Properties predicted by machine learning for real and hypothetical materials (not first-principles results).

Crystal; Space group; Case; Method; Remark; Result
Ca2LaNbO6; R3, No. 146; Sc_Nb; ML-r²SCAN with HSE06 band edges; further charges may be stable; acceptor level (0/-) above Ev 1.15 eV
1L MoS2 in contact with Cu(100); -; -; ML-r²SCAN+rVV10 with HSE06 band edges; this method failed a lab check; n-type barrier height 0.57 eV
La3CuSiS7; P6_3, No. 173; Zr_La; ML-r²SCAN with HSE06 band edges; further charges may be stable; donor level (+/0) above Ev 2.02 eV
InSb/Mg0.3125Cd0.25Zn0.4375O on GaN(0001); -; -; ML-HSE06+SOC; this method failed a lab check; band offset VBM(InSb) − VBM(Mg0.3125Cd0.25Zn0.4375O) 2.32 eV
Sc2Tc2C3; C2/m; -; ML-r2SCAN meta-GGA; -; bulk elastic modulus 185 GPa
Fe5Ru2; R-3m, No. 166; -; ML-r²SCAN, quasi-harmonic to first order; -; direction-averaged linear expansion coefficient αL(300 K) computed with the r2SCAN functional 8.9 ×10⁻⁶ K⁻¹
NaSmS2; R-3m, No. 166; -; ML-r²SCAN+rVV10; -; electron effective mass 0.54 m_0
a-Ga64Sb30Te6; -; -; ML-r²SCAN+rVV10; a learned potential made the glass; density ρ 5.72 g/cm3
Cu; -; dilute Ni impurity; ML-r2SCAN meta-GGA; -; E_sol relative to the pure solute element 0.08 eV
PrNbRu2; P4/mmm, No. 123; -; ML-DFT (PBEsol); -; ΔHf -0.19 eV per atom
amorphous Y0.9La0.1O1.29N0.14 on monolayer MoS2; -; -; ML-r²SCAN with hybrid band edges; "a learned potential made the glass; this method failed a lab check"; conduction-band offset ΔEc (Y0.9La0.1O1.29N0.14 relative to MoS2) 3.08 eV
a-Te0.8Ga0.2; -; -; ML-r²SCAN+D3; a learned potential made the glass; predicted band gap excluding tail states 0.93 eV
Y3Ga3Te9PtO2; P-1, No. 2; 300 K; ML-r²SCAN+rVV10; -; κ_lat without phonon-isotope scattering 1.44 W/m·K
Zr2Se(010) on PbO(100); -; -; ML-r²SCAN+rVV10 with HSE06 band edges; this method failed a lab check; n-type barrier height 0.38 eV
Mn5GePo3; P4/nmm, No. 129; P_Ge; ML-HSE06 hybrid DFT; further charges may be stable; donor level (+/0) above Ev 0.86 eV
Ti6ZnTe2; P-62m, No. 189; -; ML-r2SCAN meta-GGA; -; ΔHf -0.41 eV per atom